Ba3 Ga3 Os1 Rh3 [P4/m], (312) facet by ML-RPBE => DFT (RPBE) adsorption energy for S* -2.33 eV